Machine-learning estimates, not calculations

ScPt3(100) (Pm-3m) on a RbNdS2(10-11) (R-3m) substrate / estimated r2SCAN+rVV10 (remark: this method failed a lab check: work of separation) / ideal work of separation (W_sep): 1.1 J m-2
YPt3(110) (Pm-3m) on a LiTl(100) (Pm-3m) substrate / estimated r2SCAN+rVV10 / ideal work of separation (W_sep): 3.03 J m-2